Machine-learning estimates, not calculations

When cubic PbSe(110) on a rhombohedral RbSmO2(10-14) substrate is calculated with ML-r2SCAN+rVV10, the work of separation is 0.5 J/m².